a-Mg-La-B-O (cation ratio Mg:La:B = 53:41:6)
functional: ML-r2SCAN with HSE06's shift
remark: a learned potential made the glass; this method failed a lab check
predicted Tauc optical gap: 5.09 eV

amorphous Si55Bi19Zr16Al10 oxide
functional: ML-r2SCAN with HSE06's shift
remark: a learned potential made the glass; this method failed a lab check
predicted Tauc optical gap: 4.81 eV

a-Al-Si-O (cation ratio Al:Si = 68:32)
functional: ML-r2SCAN with HSE06's shift
remark: a learned potential made the glass; this method failed a lab check
predicted Tauc optical gap: 5.98 eV

amorphous zinc-silicon-selenium (7 at.% Zn, 29 at.% Si and 64 at.% Se)
functional: ML-r2SCAN with HSE06's shift
remark: a learned potential made the glass; this method failed a lab check
predicted Tauc optical gap: 2.49 eV